# Surrogate-model predictions for known or invented materials

Crystal & Symmetry & Method & Result \\
\hline
Si3Se5S & P42/m & ML-r2SCAN & net spin moment 0.000 μB per atom \\
YI3 & P-1 & ML-r2SCAN+rVV10 & minimum phonon thermal conductivity 0.221 W m-1 K-1 \\
Pr4ZrSc4CoF6 & Pnnm & ML-r2SCAN & reflectance at the dip 39.3 % \\
Y15TiGe16 & Cm & ML-r2SCAN & modulus of elasticity 138 GPa \\
LuMg9Al2CoCu2 & Immm & ML-r2SCAN & reflectance at 450 nm 68.4 % \\
BaVIO6 & R3m & ML-r2SCAN shifted to the HSE06 gap & RI at 589 nm 2.13 \\
Zr2SiC & P63/mmc & ML-r2SCAN & energy width ΔE of the hyperbolic window 0.000 eV \\
Sr2ZrScNi20 & Pmmm & ML-r2SCAN & incompressibility K 149 GPa \\
K2LiCoH6 & Fm-3m & ML-r2SCAN+rVV10 shifted to the HSE06 gap & predicted optical absorption onset relative to Eg 0.728 eV \\
Sr4Mg3Sn2 & C2/m & ML-r2SCAN & interband contribution to ε2 at 5 eV 3.36 \\
VPdZn4 & P6/mmm & ML-r2SCAN & interband contribution to ε2 at 0.75 eV 35.3 \\
CsNaNpCl6 & P-31c & ML-r2SCAN+U+rVV10 shifted to the HSE06 gap & direct absorption coefficient at 589 nm 0.0 per μm \\
CuCoSiS4 & Imma & ML-r2SCAN shifted to the HSE06 gap & predicted optical absorption onset relative to Eg 0.170 eV \\
Sc4In3Ga8Sn & P-42m & ML-r2SCAN & resistivity–mean free path product along the best axis 13.4 ×10⁻¹⁶ Ω m² \\
LuAc2AlO6 & R-3 & ML-r2SCAN & vibrational Helmholtz free energy at 100 K 55.3 meV atom⁻¹ \\
Ba2MgAl3Y4 & P-4m2 & ML-r2SCAN & second-order elastic constant C11 62 GPa \\
LiInUI6 & P-31c & ML-r2SCAN+U & energy offset ΔE to the next same-spin valence band 0.102 eV \\
Gd3Sn4 & C2/m & ML-r2SCAN & second-order elastic constant C11 108 GPa \\
Y5O7F & P-1 & ML-r2SCAN+SOC & k-linear spin-splitting coefficient of the valence band 0.0000 eV Å \\
FePt4Al & Pmmm & ML-r2SCAN & second-order elastic constant C12 195 GPa \\
S10H9I3N2 & I41/amd & ML-r2SCAN+rVV10 & mh* (DOS) 5.9 m_e \\
Y6In2SiS14 & P3 & ML-r2SCAN & electron eff. mass (ab plane) 1.90 m_e \\
Ta2Rh2NbSb & I-42d & ML-r2SCAN & second-order elastic constant C13 158 GPa \\
Ba2Ag6P5 & I4/mmm & ML-r2SCAN & reflectance at 633 nm 34.6 % \\